Task: estimate the ML-r2SCAN+rVV10 result for Er3LaS6 [#11] (remark: without LO-TO splitting).
Answer: highest zone-center phonon frequency 345 cm⁻¹

Task: estimate the ML-r2SCAN with HSE06 band edges result for HCr/InP(110) (remark: this method failed a lab check).
Answer: electron barrier 0.2 eV

Task: estimate the ML-r²SCAN result for La4Sc2As3P3 [P4/mbm].
Answer: plasma frequency 1.1 eV

Task: estimate the ML-r²SCAN result for RbMgGe4As5 [R-3m] (at 300 K).
Answer: isotopically pure lattice thermal conductivity 4 W/(m K)

Task: estimate the ML-r2SCAN+rVV10 result for C7H5N3O2 [#2].
Answer: shear modulus 6 GPa

Q: What does ML-r2SCAN+rVV10 give for melt-quenched amorphous Si–Zr–O–N (29.7 at.% Si, 9.9 at.% Zr, 23 at.% O and 37.5 at.% N) (remark: a learned potential made the glass)?
A: The density is 3.6 g/cm³.

Q: What does ML-r²SCAN give for a film of crystalline Re3Mg on amorphous HfO2, interfacial oxygen 7 nm⁻² (remark: a learned potential made the glass)?
A: The unrelaxed work of separation is 3.4 J/m².

Q: What does ML-r2SCAN+rVV10 with HSE06 band edges give for a trigonal Ta2C(10-10) contact to orthorhombic CaSnO3(010) (remark: this method failed a lab check)?
A: The electron barrier is 0.5 eV.

Q: What does ML-r2SCAN+rVV10 with HSE06 band edges give for In(101) on Ga2O3(01−12) (corundum structure)?
A: The electron barrier is 0.9 eV.

Q: What does ML-r2SCAN+rVV10 with HSE06 band edges give for cadmium-site thulium (TmCd) in Cd2HgTe2Se [#36] (remark: further charges may be stable; 4f levels left out)?
A: The transition level above valence band (+1/0) is 1.0 eV.

Q: What does ML-r2SCAN+rVV10 give for C6H13HgNO2Se [#4]?
A: The hole mass is 4 m_e.

Task: estimate the ML-r²SCAN result for WCa2SrN4 [#31].
Answer: formation energy -1.2 eV per atom

Q: What does ML-r²SCAN give for a (001)-oriented surface of TlAu2Pd8 [#12]?
A: The work function is 4.9 eV.

Q: What does ML-r²SCAN give for NbCrO4 [#60]?
A: The shear modulus is 112 GPa.

Task: estimate the ML-GGA-PBEsol result for a (10-1)-oriented surface of Ti3CTe3 [#11].
Answer: work function 4.8 eV

Task: estimate the ML-r²SCAN result for Fe3Pd4Li [P4/mmm].
Answer: shear modulus 58 GPa

Q: What does ML-r2SCAN+rVV10 with HSE06 band edges give for a B2 TbZn(111) contact to rhombohedral Ga3PO7(11-20), lattice match 2 (remark: this method failed a lab check; 4f levels left out)?
A: The electron barrier is 0.7 eV.

Q: What does ML-r²SCAN give for a (0001)-oriented surface of Rh3W3N2 [#187]?
A: The surface energy is 1.9 J/m².

Q: What does ML-r²SCAN give for a (010)-oriented surface of IrLa2Sr2F14 [#12]?
A: The surface energy is 0.5 J/m².

Q: What does ML-HSE06+SOC give for an In0.1875Ga0.8125As0.125Sb0.875/In0.3125Al0.4375Ga0.25As heterostructure, coherently strained to (001)-oriented InAs0.625P0.375 (remark: this method failed a lab check)?
A: The electron barrier from the first layer into the second is -0.2 eV.

Task: estimate the ML-r²SCAN result for a (10-10)-oriented surface of Rh3Zr7 [#186].
Answer: work function 3.5 eV

Q: What does ML-RPBE give for the (100) surface of CsPbBSe3 [P213]?
A: The adsorption energy of OH by RPBE is 0.8 eV.

Task: estimate the ML-r2SCAN+rVV10 result for hexagonal MgB2(10-11)/Td-TaIrTe4(001) (remark: this method failed a lab check).
Answer: work of separation 0.7 J/m²

Task: estimate the ML-r2SCAN+rVV10 result for C2H5Cl3O [#29].
Answer: formation energy -0.4 eV per atom